Neural-network predictions for materials that may not exist

Task: estimate the ML-r²SCAN result for CaFe2OTe2 (Pmmn, orthorhombic).
Answer: energy width of the spin-wave spectrum 103 meV

Task: estimate the ML-r2SCAN+U result for CaYMn3GeO8 (P-4m2, tetragonal).
Answer: energy width of the spin-wave spectrum 43 meV